ML estimates for known or invented materials (not first-principles results).

crystal  symmetry  functional  remark  result
amorphous (Ta2O5)0.579(Sc2O3)0.29(HfO2)0.131  -  ML-DFT (r2SCAN)  a learned potential made the glass  dielectric constant κ (static) 19.3
hexagonal Nb2ReN3  P-62m  ML-DFT (r2SCAN)  -  predicted band gap Eg 0.00 eV
orthorhombic Rh2Al  Cmcm  ML-DFT (r2SCAN)  -  ΔEf -0.70 eV atom⁻¹
(331)-oriented cubic Ca6TiO8 surface  Fm-3m  ML-DFT (r2SCAN)  -  VBM depth below vacuum 4.06 eV